formula & space group & case & theory & remark & (-/0) defect level above the top of the valence band [eV] \\
\hline
WO(P2O7) & C2/m, no. 12 & N_O center & ML-hybrid DFT (HSE06) & further charges may be stable & 1.62 \\
magnesium antimonide & I41/acd, no. 142 & V_Sb center & ML-hybrid DFT (HSE06) & further charges may be stable & 1.35 \\
barium thioaluminate & P4/nbm, no. 125 & S_Al center & ML-hybrid DFT (HSE06) & further charges may be stable & 1.88 \\
Mg3HgO4 & Pmn21 & Hg vacancy & ML-r2SCAN with HSE06 band edges & further charges may be stable & 1.40 \\
boron thiophosphate & I222, no. 23 & Be_B center & ML-hybrid DFT (HSE06) & further charges may be stable & 0.62 \\
Sc3GaO6 & R-3 & Mg on Ga's site & ML-hybrid DFT (HSE06) & further charges may be stable & 0.52 \\
silicon triboride & Imma, no. 74 & Al_Si center & ML-hybrid DFT (HSE06) & further charges may be stable & 1.06 \\
La2Cu2O2TeS & P4mm, no. 99 & F_O center & ML-hybrid DFT (HSE06) & further charges may be stable & 2.28 \\
Mg2HgS3 & Cc, no. 9 & Hg_S center & ML-r2SCAN with HSE06 band edges & further charges may be stable & 2.81 \\
germanium monoxide & Pca21, no. 29 & Ni_Ge center & ML-r2SCAN+rVV10 with HSE06 band edges & further charges may be stable & 1.22 \\
C3O4 & P42/mbc, no. 135 & V_O center & ML-DD-RSH-CAM & further charges may be stable & 5.36 \\
Sr2GaAlSe5 & Cmc21, no. 36 & Ho_Sr center & ML-hybrid DFT (HSE06) & further charges may be stable; 4f levels left out & 2.40 \\
CaGe2O5 & P-1 & interstitial O & ML-r2SCAN with HSE06 band edges & further charges may be stable & 2.73 \\
La2O2(SeO4) & C2/c, no. 15 & N_O center & ML-r2SCAN with HSE06 band edges & further charges may be stable & 2.00 \\
ordered MgGeSb0.5P1.5 & C2, no. 5 & Al_Mg center & ML-r2SCAN+rVV10 with HSE06 band edges & further charges may be stable & 1.64 \\
PtSi3As2 & P1, no. 1 & S_As center & ML-r2SCAN with HSE06 band edges & further charges may be stable & 0.90 \\
thorium nitride iodide & P4/nmm, no. 129 & Ta_Th center & ML-hybrid DFT (HSE06) & further charges may be stable & 3.57 \\
silica & P3221, no. 154 & Cr_Si center & ML-PBE0 & further charges may be stable & 5.09 \\
K2Zn(H2P2O7)2·2H2O & P-1 & N on O's site & ML-r2SCAN with HSE06 band edges & further charges may be stable & 2.63 \\
strontium orthosilicate & P21/c, no. 14 & N_O center & ML-hybrid DFT (HSE06) & further charges may be stable & 2.76 \\
BeAl2C2 & P3m1 & B on C's site & ML-hybrid DFT (HSE06) & further charges may be stable & 0.20 \\
K2NaSb & Cmcm, no. 63 & V_Sb center & ML-r2SCAN with HSE06 band edges & further charges may be stable & 1.67 \\
InAlS3 & Cmc21 & S on Al's site & ML-hybrid DFT (HSE06) & further charges may be stable & 1.51 \\
molybdenum sulfide selenide & P63mc, no. 186 & Mn_Mo center & ML-r2SCAN+rVV10 with HSE06 band edges & further charges may be stable & 0.81 \\